Surrogate-model predictions

estimated HSE06 predicts that Ga on Si's site next to N on O's site in HfSiO4 (space group I41/amd) has a binding energy evaluated at mid-gap of -0.64 eV. ML-predicted HSE06 gives an extra, interstitial Fe atom beside C replacing a Mg atom in rock-salt MgO a binding energy of the complex formed via C_Mg(+1) + Fe_i(+1) → C_Mg–Fe_i(+2) of 1.75 eV.